ML-r2SCAN gives Sr₂MoMgO₆ (space group Fm3̄m) an estimated bandgap of 2.42 eV. ML-r2SCAN gives La₃Ir₂Ge₆ (space group Immm) an estimated bandgap of 0.00 eV. ML-r2SCAN+rVV10 gives TiTa3O6 (space group R-3) an estimated bandgap of 0.59 eV. ML-r2SCAN gives ThCoGaH₂ (space group P6₃/mmc) an estimated bandgap of 0.00 eV. ML-r2SCAN gives MgZnSi₂As₄ (space group I4̄) an estimated bandgap of 1.45 eV. ML-r2SCAN gives V8CrGa7N16 (space group P-1) an estimated bandgap of 0.00 eV. ML-r2SCAN+rVV10 predicts that KZrBi (space group Ibca) has an estimated bandgap of 0.00 eV. ML-r2SCAN predicts that Y₁₃Hf₉Cd₃Ga₂Pd (space group C2) has an estimated bandgap of 0.00 eV.